tetragonal Ba3AlAuSe3O3 (001) surface [I4/mmm], from the bulk band edges by ML-r2SCAN → ionization energy 5.32 eV
Y7Zn2NiBC6 [Pm] by ML-r2SCAN, quasi-harmonic to first order → r2SCAN-calculated average linear thermal expansivity at room temperature 8.1 ppm/K
La3InO6 [Cmc21], interstitial H by an ML model of the study of a defect (r2SCAN, against HSE06's band edges) (remark: further charges may be stable) → defect formation energy (DFE) with EF at the center of the band gap, under defect-favoring growth conditions 0.16 eV
Pnma nickel monosilicide (001) with a Fm-3m zirconia(110) overlayer by ML-r2SCAN+rVV10 (remark: this method failed a lab check) → work of separation per unit area 1.99 J/m^2
orthorhombic BaPd2Ru (010) surface [Pnma] by ML-r2SCAN → surface energy 0.92 J/m^2
SrCa3Zn [Cm], Ca migration by the vacancy mechanism, path: the easiest by ML-r2SCAN on a learned potential's paths → migration energy barrier 0.39 eV
KNpMg4Se6 [P6/mcc] by ML-HSE06 → estimated electronic band gap 2.10 eV
potassium(110)/calcium zirconate (001) (orthorhombic perovskite structure) by ML-r2SCAN+rVV10 (remark: this method failed a lab check) → interface separation energy 0.41 J/m^2
P21/c Pd7Se2(100) on top of Pbam calcium orthostannate (010) by ML-r2SCAN+rVV10 with HSE06 band edges (remark: this method failed a lab check) → n-type SBH 1.69 eV
Fm-3m KH(100) on P21/c ZnAs2(010) by ML-r2SCAN+rVV10 with HSE06 band edges → valence-band offset (KH minus ZnAs2) -0.98 eV
vanadium nitride (100)/monolayer platinum diselenide junction by ML-r2SCAN+rVV10 with HSE06 band edges (remark: this method failed a lab check) → n-type SBH 0.52 eV
monoclinic AgPb2Cl5 [P21/c] by ML-r2SCAN+rVV10 (remark: without LO-TO splitting) → highest Γ-point phonon frequency 225 1/cm
monoclinic CoBa8Cd7O16 (130) surface [C2/m] by ML-r2SCAN → surface energy 0.59 J/m^2
amorphous In0.5Sn0.26Zn0.22Si0.02Ox by ML-r2SCAN+rVV10 (remark: a learned potential made the glass) → formation energy -1.77 eV atom⁻¹
La7NbAl35Ga2Fe10Cu7 [R3] by ML-r2SCAN → compression modulus 97 GPa
monoclinic RhPd2Sb4 (010) surface [C2/m] by ML-r2SCAN → surface energy 0.79 J/m^2
Ga6AsP5 [C2] by ML-r2SCAN → r2SCAN electronic dielectric constant 9.6
lead hafnate/sodium tantalate heterojunction grown on PrScO3(001) by an ML model of a dielectric-dependent hybrid+SOC (remark: this method failed a lab check) → conduction-band offset (NaTaO3 minus PbHfO3) -0.20 eV
Al0.4375Ga0.5625As/AlAs on Si0.5Ge0.5(001) by ML-HSE06+SOC (remark: this method failed a lab check) → conduction-band offset (AlAs minus Al0.4375Ga0.5625As) -0.28 eV
tetragonal TaFe15Mo4Br3 [P4/mmm] by ML-r2SCAN → estimated electronic band gap 0.00 eV
monoclinic SnTeSe4 (100) surface [C2/m], from the bulk band edges by ML-r2SCAN+rVV10 → ionization energy 5.72 eV
orthorhombic Ba2FeO3 [Immm], for T = 300 K by ML-r2SCAN+U → lattice thermal conductivity without isotope scattering 4.2 W m-1 K-1
monoclinic Cs2NaLi9Ge3O12 [C2/m] by ML-r2SCAN → ΔEf -2.06 eV atom⁻¹
monoclinic FeTi2PaO8 [C2/m] by ML-r2SCAN+U → estimated electronic band gap 2.24 eV